Learned estimates of DFT results for known or invented materials.

Compound	Space group	Method	Predicted lowest direct energy gap with spin–orbit effects [eV]
Ba8As5Cl	#82	ML-HSE06 hybrid DFT	1.5
In5AsP4	#36	ML-HSE06 hybrid DFT	1.2